* LaIr2 on N-terminated diamond(111): ML-r2SCAN meta-GGA interfacial energy 4.46 J/m^2
* Nb3In on a Ga2AsSb(110) substrate: ML-r2SCAN meta-GGA interfacial energy 0.48 J/m^2
* Ru2P on a BAs(001) substrate: ML-r2SCAN meta-GGA interfacial energy 0.95 J/m^2
* Hf5Ga3 on a ZnSe(110) substrate: ML-r2SCAN meta-GGA interfacial energy -0.04 J/m^2
* Yb3Si5 on an O-terminated diamond(001) substrate: ML-r2SCAN meta-GGA interfacial energy -3.65 J/m^2
* WIr on GaSb(001): ML-r2SCAN meta-GGA interfacial energy 1.08 J/m^2
* HfPt3 on an AlGaN2(000-1) substrate: ML-r2SCAN meta-GGA interfacial energy 1.97 J/m^2
* SrVO3 on an AlAs(110) substrate: ML-r2SCAN meta-GGA interfacial energy -1.95 J/m^2
* Ni2Si on H-terminated diamond(001): ML-r2SCAN meta-GGA interfacial energy 2.16 J/m^2
* LaSe on an InP(110) substrate: ML-r2SCAN meta-GGA interfacial energy 0.30 J/m^2
* ScSn2 on a Si(001) substrate, with Te segregation: ML-r2SCAN meta-GGA interfacial energy 0.55 J/m^2
* GdSi on Ge(111): ML-r2SCAN meta-GGA interfacial energy -0.09 J/m^2